ML-r2SCAN meta-GGA gives In3Rh4Ge (space group Pm, no. 6) an absorption of a small sphere in water (700 to 1350 nm) of 5.22 μm²/μm³.
ML-r2SCAN meta-GGA gives TbCoGa5 (space group P4/mmm, no. 123) an absorption of a small sphere in water (700 to 1350 nm) of 5.13 μm²/μm³.